Estimated by a model fitted to DFT

A complex of Ag substituting for Hf and an extra, interstitial Hf atom in ferroelectric orthorhombic HfO2 was studied in ML-HSE06, where its fixed-charge binding energy (q = +2) equals 2.62 eV.